crystal	symmetry	theory	remark	result
orthorhombic Y3Rh4As4	Immm	ML-r²SCAN	-	resistivity times mean free path along best axis 19.2 ×10⁻¹⁶ Ω m²
tetragonal Zr8Sc4Zn15Sn3	P4/mmm	ML-r²SCAN	probably metallic, and in good metals electrons carry most of the heat	minimum lattice thermal conductivity 0.84 W/(m K)